KTaO₃/SrZrO₃ heterojunction (substrate: PbSn₀.₅Ti₀.₅O₃(001)) by an ML model of a dielectric-dependent hybrid + spin-orbit coupling (remark: this method failed a lab check) => valence band offset E_v(KTaO₃) − E_v(SrZrO₃) 0.3 eV
amorphous germanium-antimony-tellurium-selenium (15 at.% Ge, 44 at.% Sb, 9 at.% Te and 32 at.% Se) by ML-r2SCAN+rVV10 (remark: a learned potential made the glass) => E_form 0.0 eV per atom